# Surrogate-model predictions for materials that may not exist

When non-crystalline Bi₀.₇₂Ta₀.₁₇Sc₀.₁₁O₁.₄₀₉N₀.₁₇₄ is calculated with ML-r2SCAN meta-GGA (remark: a learned potential made the glass), the low-frequency dielectric constant is 27.0.
We ran ML-r2SCAN meta-GGA on amorphous Te54Si34Ni12 oxide (remark: a learned potential made the glass) and found that its low-frequency dielectric constant is 12.1.
When amorphous Ge53S23Se24 is calculated with ML-r2SCAN meta-GGA (remark: a learned potential made the glass), the low-frequency dielectric constant is 19.5.
We ran ML-r2SCAN meta-GGA on non-crystalline Si₄₉P₃₀C₁₃N₈ (density 2.500 g/cm³) (remark: a learned potential made the glass) and found that its low-frequency dielectric constant is 16.2.